ML-r2SCAN predicts that Rb2SiRh3O12 in C2/c has a G-modulus of 44.1 GPa. ML-r2SCAN predicts that TaV₅Mo₆ intermetallic in #71 has a G-modulus of 65 GPa.